Machine-learning estimates, not calculations

compound; symmetry; case; theory; remark; result
4H-carborundum; -; Cd-for-C substitution paired with a vanadium-for-C substitution; ML-estimated DFT-HSE06; -; pair binding energy (Cd_{C}^× + vanadium_{C}^• -> (Cd_{C}–vanadium_{C})^•, positive = bound) 1.12 eV
cuprite (Cu2O); -; complex of substitutional Si on the Cu site and the Si-on-Cu substitution at nearest-neighbour separation; ML-HSE06; shallow levels aren't counted; energy of the +1/0 transition above the valence band top 0.99 eV
wurtzite AlN; -; complex of gallium substituting for aluminum and a phosphorus atom occupying an aluminum site; ML-HSE06; -; binding energy (positive if they attract) (Ga_Al(0) + P_Al(+2) → Ga_Al–P_Al(+2)) 0.01 eV
rhombohedral perovskite LaAlO3; -; H interstitial next to Zn occupying one Al site; ML-estimated HSE06; -; energy gain upon Zn_Al(-1) + H_i(+1) → Zn_Al–H_i(0) 0.54 eV
β-Ga2O3; -; Ca on Ga's site next to interstitial Be; estimated HSE06; -; binding energy, neutral complex from neutral partners 4.33 eV
HfZrO4; Pc; Cd on Zr's site next to interstitial Cr, an ordered alloy; surrogate HSE06; shallow levels aren't counted; (+4/+2) level measured from the valence band maximum 0.88 eV
zinc-blende ZnSe; -; interstitial Cu atoms in the +2 charge state; estimated r2SCAN; -; rate-limiting migration barrier 0.35 eV
ZnS; F-43m; Be interstitial in charge state +2, zinc-blende; estimated r2SCAN; -; hopping barrier for long-range diffusion 0.78 eV
α-BeO; -; complex of a C_O substitution and a vacant O site; surrogate HSE06; shallow levels aren't counted; transition level above valence band (+2/+1) 2.64 eV
InGaZnO4; P2/m; indium atom occupying a zinc site next to a vacancy on the indium site, an ordered alloy; surrogate HSE06; -; binding energy (positive if they attract) (Fermi level at the valence band's top) 0.27 eV
NiSi; -; vacancy-assisted Al on Si sites (with V_Si), orthorhombic; ML-predicted r2SCAN; -; hopping barrier for long-range diffusion 1.7 eV
α-quartz SiO2; -; As_Si-Nb_Si pair; surrogate HSE06; -; energy released by the reaction As_Si(-1) + Nb_Si(0) → As_Si–Nb_Si(-1) 1.12 eV
monoclinic ZrO2; P21/c; hafnium substituting for zirconium paired with substitutional tungsten on the zirconium sublattice; ML-HSE06; shallow levels aren't counted; ε(+1/0) measured down from the conduction band edge 1.7 eV
bixbyite Y2O3; -; Be on Y's site next to interstitial Na; surrogate HSE06; shallow levels aren't counted; charge transition level (+2/+1) below the conduction band minimum 4.92 eV
hexagonal La2O3; -; N-on-O substitution next to Be at an interstitial site; ML-HSE06; -; pair binding energy for a Fermi level at mid-gap 1.07 eV
wurtzite ZnO; -; Cu in place of one Zn atom next to Zr on the Zn site; ML-HSE06; -; binding energy with pair and constituents neutral 0.83 eV
h-BN; P63/mmc; Mn substituting for B next to an interstitial Na atom; estimated HSE06; shallow levels aren't counted; thermodynamic charge transition level (+1/0) from the valence band 1.99 eV
CoSi2; Fm-3m; As on the Co site paired with a Co vacancy, fluorite-type; estimated r2SCAN; -; activation energy for migration 2.88 eV
zinc-blende GaAs; -; F_As substitution next to titanium substituting for gallium; ML-predicted HSE06; -; stabilization energy of the pair in F_As(+2) + Ti_Ga(0) → F_As–Ti_Ga(+2) 0.54 eV
α-Al2O3; -; substitutional Si on the Al site immediately neighbouring substitutional Sc on the Al site; ML-HSE06; -; binding energy for Sc_Al(0) + Si_Al(-1) → Sc_Al–Si_Al(-1) 1.05 eV
fluorite CaF2; -; zinc in place of one calcium atom beside an oxygen atom occupying a fluorine site; estimated HSE06; shallow levels aren't counted; energy of the +1/0 transition above the valence band top 2.3 eV
rock-salt MgO; -; Al in place of one Mg atom paired with a Ba atom occupying a Mg site; estimated HSE06; shallow levels aren't counted; +2/+1 thermodynamic level (from VBM) 0.29 eV
rutile GeO2; P42/mnm; nearest-neighbor pair of Y replacing a Ge atom and In in place of one Ge atom; estimated HSE06; -; defect-pair binding energy for In_Ge(0) + Y_Ge(+1) → In_Ge–Y_Ge(+1) 0.61 eV
diamond-cubic Ge; Fd-3m; Mg on Ge's site next to Te on Ge's site; surrogate HSE06; -; binding energy for Mg_Ge(-2) + Te_Ge(+2) → Mg_Ge–Te_Ge(0) 1.54 eV
litharge-type SnO; -; Fe_Sn-Na_Sn complex; ML-HSE06; -; binding energy of the neutral pair 0.74 eV
orthorhombic Si2N2O; -; Na on Si's site next to Te on N's site; surrogate HSE06; -; binding energy associated with Na_Si(0) + Te_N(+1) → Na_Si–Te_N(+1) 3.58 eV
monoclinic HfO2; P21/c; Nb on Hf's site next to interstitial vanadium (V, which isn't a vacancy); ML-HSE06; -; association energy (energy released on pairing) for Nb_Hf^{+} + vanadium_i^{+} ⇌ (Nb_Hf–vanadium_i)^{2+} 0.1 eV
zinc-blende InP; -; complex of the Al_In substitutional defect and B at a site normally held by In at nearest-neighbour separation; ML-predicted HSE06; -; binding energy (positive if they attract) (between neutral defects) -0.11 eV
wurtzite GaN; -; nearest-neighbour configuration of the Li_Ga substitutional defect and Na on the Ga sublattice; ML-predicted HSE06; shallow levels aren't counted; thermodynamic charge transition level (0/-1) from the valence band 1.1 eV
zinc-blende SiGe; -; Sn on Ge's site next to interstitial Cu, an ordered alloy; ML-HSE06; -; pair binding energy for a Fermi level at mid-gap 0.11 eV
beta-Si3N4; P6_3/m; complex of an interstitial hydrogen atom and an interstitial vanadium atom; surrogate DFT-HSE06; shallow levels aren't counted; double acceptor level (−/2−) above Ev 5.49 eV
GaP; -; Br interstitial carrying total charge +1, zinc-blende; surrogate HSE06; -; diffusion barrier 1.41 eV